Estimated by a model fitted to DFT

body-centered cubic Ta(110) deposited on orthorhombic Pd3B(001) | estimated r2SCAN+rVV10 | work of interfacial separation: 4.28 J m-2
rhombohedral Sb2Te3(0001) deposited on monoclinic AlNbO4(001) | estimated r2SCAN+rVV10 | work of interfacial separation: 0.27 J m-2
cubic TiIr3(111) deposited on CsCl-type VTc(111) | estimated r2SCAN+rVV10 | work of interfacial separation: 4.86 J m-2
rhombohedral CaSnF6(01-12) deposited on hexagonal MoSe2(0001) | estimated r2SCAN+rVV10 | work of interfacial separation: 0.2 J m-2
cubic Ca(110) deposited on tetragonal SnO(001) | estimated r2SCAN+rVV10 (remark: this method failed a lab check: work of separation) | work of interfacial separation: 0.68 J m-2
AlB2-type ThNi2(10-11) deposited on trigonal MgI2(0001) | estimated r2SCAN+rVV10 (remark: this method failed a lab check: work of separation) | work of interfacial separation: 0.33 J m-2
P63/mcm Zr5Al3C(10-10) on Fm-3m KH(110) | estimated r2SCAN+rVV10 (remark: this method failed a lab check: work of separation) | work of interfacial separation: 0.98 J m-2
P63/mmc Tc(0001) on I41/amd YSi2(001) | estimated r2SCAN+rVV10 | work of interfacial separation: 3.91 J m-2